| Compound | Symmetry | Case | Method | Distance of the deepest charge transition level from the closer band edge [eV] |
|---|---|---|---|---|
| Zn₂PdO₄ | I4̄2m, #121 | P-for-O substitution (P_O) | ML-r2SCAN+rVV10, against HSE06's band edges | 0.9 |
| Cu₃PSe₂S₂ | Pmn2₁, #31 | As-for-Se substitution (As_Se) | ML-r2SCAN, against HSE06's band edges | 0.5 |
| ordered Hg₀.₅Zn₀.₅SiAs₂ | I4̄, #82 | Cl interstitial defect (Clᵢ) | ML-r2SCAN, against HSE06's band edges | 0.38 |
| P₈S₉ | P2/c, #13 | H interstitial defect (Hᵢ) | ML-r2SCAN+rVV10, against HSE06's band edges | 1.3 |
| Th₂Se₅ | Pbcn, #60 | Nb-for-Th substitution (Nb_Th) | ML-r2SCAN, against HSE06's band edges | 0.48 |
| HgScSbTe | R3m, #160 | vacant Te site (Va_Te) | ML-r2SCAN+rVV10, against HSE06's band edges | 0.21 |
| ZnSiO3 | C2/c | interstitial H | ML-r2SCAN, against HSE06's band edges | 0.8 |
| AlNbO₄ | C2/m, #12 | Cu-for-Al substitution (Cu_Al) | ML-r2SCAN, against HSE06's band edges | 2.2 |